Surrogate-model predictions

1. BN [F-43m, No. 216], Cl(N)-Hf(B) complex: ML-HSE06 binding energy (positive if they attract) (between neutral defects) 2.21 eV
2. bixbyite In2O3 [Ia-3, No. 206], Ag(In)-Y(In) complex: estimated HSE06 binding energy (positive if they attract) (Ag_In(-1) + Y_In(0) → Ag_In–Y_In(-1)) 0.13 eV
3. α-quartz SiO2, Be(Si)-Zr(Si) complex: ML-estimated HSE06 binding energy (positive if they attract) (Be_Si(-1) + Zr_Si(0) → Be_Si–Zr_Si(-1)) 0.57 eV
4. AlN, B(Al)-Se(N) complex: ML-estimated HSE06 binding energy (positive if they attract) (B_Al(0) + Se_N(0) + e⁻ → B_Al–Se_N(-1)) 1.75 eV
5. GaAs, Ga(As)-P(Ga) complex: ML-predicted HSE06 (remark: shallow levels aren't counted) transition level above valence band (+1/0) 0.11 eV
6. β-Ga2O3, Li(i)-Mn(i) complex: ML-HSE06 binding energy (positive if they attract) (Li_i(+1) + Mn_i(+1) → Li_i–Mn_i(+2)) -0.17 eV
7. Ge, Cd(Ge)-Zn(Ge) complex: ML-predicted HSE06 binding energy (positive if they attract) (Cd_Ge(-2) + Zn_Ge(-2) + 2 h⁺ → Cd_Ge–Zn_Ge(-2)) -0.22 eV
8. α-Al2O3 [R-3c], Fe on Al's site next to Y on Al's site: ML-HSE06 (remark: shallow levels aren't counted) transition level below conduction band (0/-1) 3.91 eV
9. monoclinic ZrO2 [P2_1/c, No. 14], Sr(Zr)-Fe(i) complex: estimated HSE06 binding energy (positive if they attract) (Sr_Zr(-2) + Fe_i(0) → Sr_Zr–Fe_i(-2)) 0.33 eV
10. ZnO, Se(O)-Cr(i) complex: ML-HSE06 binding energy (positive if they attract) (Fermi level at the valence band's top) -0.19 eV
11. InGaZnO4 [P2/m, No. 10], Ca(In)-V(Ga) complex, compositionally ordered alloy: ML-HSE06 binding energy (positive if they attract) (between neutral defects) 0.98 eV
12. cubic Sc2O3 [Ia-3, No. 206], In(Sc)-H(i) complex: ML-estimated HSE06 binding energy (positive if they attract) (In_Sc(0) + H_i(+1) → In_Sc–H_i(+1)) 0.07 eV
13. Si, Ag(Si)-Cr(i) complex: ML-HSE06 (remark: shallow levels aren't counted) transition level above valence band (+1/0) 0.41 eV
14. Si2N2O [Cmc2_1, No. 36], diffusion of interstitial tin, orthorhombic, neutral: ML-estimated r²SCAN migration barrier 0.88 eV
15. CuAu-type In0.5Ga0.5As, Mo(Ga)-Ti(In) complex, compositionally ordered alloy: estimated HSE06 binding energy (positive if they attract) (Mo_Ga(0) + Ti_In(+1) → Mo_Ga–Ti_In(+1)) 0.05 eV
16. o-HfO2 [Pca2_1, No. 29], B(Hf)-C(O) complex: ML-predicted HSE06 (remark: shallow levels aren't counted) transition level above valence band (-3/-5) 5.86 eV